The following values are all machine-learning estimates of the named functional's results, rather than calculations or measurements. Some random noise has been added.

In the case of Al at an interstitial site at an interface site in the HfRu (relaxed from COD 1538250)/Si(110) stack (remark: an idealized interface), the dopant segregation energy (positive if the dopant prefers the semiconductor interior to every interface site) from ML-estimated r2SCAN is -2.9 eV.
For an overlayer of Cr(110) on baddeleyite-type HfO2(-111) with 8.0 atoms/nm² of F at the buried interface (remark: not checked against measurements), the ML-estimated r2SCAN relaxed separation work is about 0.8 J/m².
ML-estimated r2SCAN+rVV10 | the Pt3Sn(111)/TiC(001) (rock salt structure) interface after the addition of B at an areal density of 2.9 nm^-2 (remark: this method has passed no lab check, and failed one on pairs that react) | work of separation (relaxed separated slabs minus the joined interface, per unit area, with the impurity on its preferred side) | 2.6 J/m2
ML-estimated r2SCAN segregation energy (energy change on moving the dopant from inside the semiconductor to its most stable interface site) for Mg substituting for Ge at an interface site in the Re (hcp)/Ge(001) stack (remark: an idealized interface): -1.87 eV.
With exchange and correlation described by ML-estimated r2SCAN, the interfacial work of separation (both surfaces relaxed, impurity retained by the one that binds it more strongly) for the Ru(0001)/litharge-type PbO(001) boundary decorated with an amount of C equivalent to 0.13 ML (remark: not checked against measurements) is 0.4 J/m².
In the ML-estimated r2SCAN description of one Co atom in an interstitial position at the interface of BaGe6 (relaxed from COD 4341768) on Si(110) (remark: an idealized interface), the bulk-to-interface segregation energy is -1.4 eV.
ML-estimated HSE06 | interstitial Fe directly beside an extra Mn atom between lattice sites in SiGe, ordered as zinc blende (the real alloy is random) | pair binding strength (energy by which the neutral pair lies below its separate neutral constituents) | 1.1 eV
What does ML-estimated HSE06 give for the pair binding strength (energy by which the neutral pair lies below its separate neutral constituents) of a defect pair in Si with Ag occupying one Si site next to the Cl_i defect? 1.5 eV.
